Surrogate-model predictions

Within ML-estimated r2SCAN+rVV10, P4/mmm TiAl(101) on P63/mmc Ta2GaC(0001) is found to have a work of separation W_sep of 4.59 J m-2.